Estimated by a model fitted to DFT

MgO (space group Fm-3m), complex of the O vacancy and F substituting for O at nearest-neighbour separation / ML-estimated HSE06 / binding energy for F_O(+1) + v_O(+2) → F_O–v_O(+3) -0.76 eV
θ-Al2O3, Se_O–V_O pair carrying total charge 0 / ML-r2SCAN / migration barrier 4.26 eV